Machine-learning estimates, not calculations

Q: What does ML-hybrid DFT (HSE06) give for zirconium hopping between interstitial positions in 3C-SiC (neutral)?
A: The migration barrier is 1.74 eV.